Formula & Functional & Remark & Ideal work of separation (W_sep) [J/m2] \\
\hline
Ca(111) on top of Pd2Si(10−11) (Fe2P structure) & ML-r²SCAN+rVV10 & this method failed a lab check & 2.38 \\